ML estimates for possibly hypothetical materials (not simulated directly)

| compound | method | remark | Schottky barrier Φ_n [eV] |
|---|---|---|---|
| monolayer HfSe2 supported on AuAl2(111) | ML-r²SCAN+rVV10 with HSE06 band edges | this method failed a lab check | 0.2 |
| monolayer PtS2 on NiAl(110) | ML-r²SCAN+rVV10 with HSE06 band edges | this method failed a lab check | 1.2 |
| monolayer h-BN supported on PtTe | ML-r²SCAN+rVV10 with HSE06 band edges | this method failed a lab check | 3.6 |
| monolayer MoS2 supported on TiN(100) | ML-r²SCAN+rVV10 with HSE06 band edges | this method failed a lab check | 0.1 |